F-43m ZnS(110) on Pn-3m Cu2O(110), fit 2 | ML-r²SCAN+rVV10 with HSE06 band edges | E_v(ZnS) - E_v(Cu2O): -1.16 eV
Li2Te(110)/SrH2(001) stack | ML-r²SCAN+rVV10 with HSE06 band edges | E_v(Li2Te) - E_v(SrH2): 1.09 eV
C2/c K2PaF7(20-1) on Pn-3m SiC2N4(100) | ML-r²SCAN+rVV10 with HSE06 band edges | E_v(K2PaF7) - E_v(SiC2N4): -2.78 eV
AgInSe2(110)/orthorhombic CaSnO3(001) stack | ML-r²SCAN+rVV10 with HSE06 band edges | E_v(AgInSe2) - E_v(CaSnO3): 2.29 eV
AgBr(111)/MgGeP2(110) stack | ML-r²SCAN+rVV10 with HSE06 band edges | E_v(AgBr) - E_v(MgGeP2): -0.42 eV
InGaP2(112) [zincblende (110)]/Bi2OS2(001) stack | ML-r²SCAN+rVV10 with HSE06 band edges | E_v(InGaP2) - E_v(Bi2OS2): 0.42 eV
Ac2O3(0001)/MgSb2O6(101) stack | ML-r²SCAN+rVV10 with HSE06 band edges | E_v(Ac2O3) - E_v(MgSb2O6): 1.22 eV
KPrTe2(10-14)/AlN(10-10) stack | ML-r²SCAN+rVV10 with HSE06 band edges (remark: 4f levels left out) | E_v(KPrTe2) - E_v(AlN): 1.82 eV
LiF(100)/ZnO(0001)A stack | ML-r²SCAN+rVV10 with HSE06 band edges | E_v(LiF) - E_v(ZnO): -3.16 eV
GaAs(110)/Cs2O(0001) stack | ML-r²SCAN+rVV10 with HSE06 band edges | E_v(GaAs) - E_v(Cs2O): -0.55 eV
MgO(100)/AlPO4(10-10) stack | ML-r²SCAN+rVV10 with HSE06 band edges | E_v(MgO) - E_v(AlPO4): 3.50 eV
LaNbO4(010)/MgGeN2(010) stack | ML-r²SCAN+rVV10 with HSE06 band edges | E_v(LaNbO4) - E_v(MgGeN2): -1.37 eV
trigonal La2O3(0001)/Cu2ZnSiTe4(001) stack | ML-r²SCAN+rVV10 with HSE06 band edges | E_v(La2O3) - E_v(Cu2ZnSiTe4): -2.43 eV
F-43m YNiBi(100) on P42/mnm ZrO2(100) | ML-r²SCAN+rVV10 with HSE06 band edges | E_v(YNiBi) - E_v(ZrO2): 4.54 eV
R-3m B6O(01-12) on Fd-3m Si(110), fit 2 | ML-r²SCAN+rVV10 with HSE06 band edges | E_v(B6O) - E_v(Si): -1.12 eV
SrS2(112)/BaSi2O5(100) stack | ML-r²SCAN+rVV10 with HSE06 band edges | E_v(SrS2) - E_v(BaSi2O5): 4.03 eV
Ba2ZrO4(001)/Ca2ZnN2(001) stack | ML-r²SCAN+rVV10 with HSE06 band edges | E_v(Ba2ZrO4) - E_v(Ca2ZnN2): -2.46 eV
Li3N(11-20)/SnS2(0001) stack | ML-r²SCAN+rVV10 with HSE06 band edges | E_v(Li3N) - E_v(SnS2): 1.47 eV
I4/mcm AgAuF4(110) on Cm ScAl3N4(010) [wurtzite (11-20)], fit 2 | ML-r²SCAN+rVV10 with HSE06 band edges | E_v(AgAuF4) - E_v(ScAl3N4): -0.26 eV
CaCN2(01-12)/CaBr2(100) stack | ML-r²SCAN+rVV10 with HSE06 band edges | E_v(CaCN2) - E_v(CaBr2): 1.34 eV
MgTe2(100)/TbNiSb(110) stack | ML-r²SCAN+rVV10 with HSE06 band edges (remark: 4f levels left out) | E_v(MgTe2) - E_v(TbNiSb): -0.78 eV
AlInP2(100) [zincblende (110)]/AgIn5Se8(001) stack | ML-r²SCAN+rVV10 with HSE06 band edges | E_v(AlInP2) - E_v(AgIn5Se8): 0.01 eV
GaAs(100)/MoSe2(0001) stack, fit 2 | ML-r²SCAN+rVV10 with HSE06 band edges | E_v(GaAs) - E_v(MoSe2): 0.88 eV
trigonal SiO2(01-11)/Dy2O3(110) stack | ML-r²SCAN+rVV10 with HSE06 band edges (remark: 4f levels left out) | E_v(SiO2) - E_v(Dy2O3): -1.50 eV